Estimates for ideal, clean interfaces

When Fm-3m BaF2(110) on P63mc BeO(11-20) is calculated with surrogate r2SCAN+rVV10, the separation work is 0.63 J m⁻².